README: all listed values are machine-learned estimates of what the stated method would give and should not be cited as calculations or measurements. Some random noise has been added.

The surrogate DFT-HSE06 result for the interstitial trapping energy (energy before capture minus energy after, neutral charge states throughout) of the complex formed when the Pd_i defect joins a monovacancy with three B substituted in its first shell in diamond cubic Si is 3.24 eV.
The capture energy (drop in energy on adding one neutral interstitial to the neutral cluster) obtained with surrogate DFT-HSE06 for an extra cobalt atom between lattice sites attached to a vacancy decorated with one Al on adjacent substitutional sites in diamond cubic Si (Fd-3m) is 2.88 eV.
System: the Ga2NV cluster in α-Ge; functional: surrogate DFT-HSE06; total binding energy (neutral cluster relative to all its separate neutral parts, positive if bound): 2.58 eV.
Result for an extra vanadium atom between lattice sites trapped by a cluster of two Zn substituted next to a vacancy in diamond-cubic Ge, surrogate DFT-HSE06 level, interstitial detachment energy (cost of moving the added interstitial far from the cluster, all species neutral): 2.38 eV.
Surrogate DFT-HSE06 | In on Si's site next to interstitial C in diamond cubic Si (Fd-3m) | pair binding energy for neutral pair from neutral constituents (positive means attraction) | 1.26 eV
For the Ga3ZnV complex in diamond-cubic germanium (remark: all defects neutral), the total vacancy-dopant binding energy expected from surrogate DFT-HSE06 is 2.6 eV.
The surrogate DFT-HSE06 functional places the association energy (energy cost of separating the pair) for neutral pair from neutral constituents for the Sn-La pair (Sn_Ge–La_Ge) in zinc-blende GeSi (chemically ordered alloy) at 0.5 eV.
For the dopant-decorated vacancy TeV in diamond-cubic germanium (Fd-3m) with the W_i defect attached, surrogate DFT-HSE06 gives the capture energy (drop in energy on adding one neutral interstitial to the neutral cluster) as about 2.4 eV.
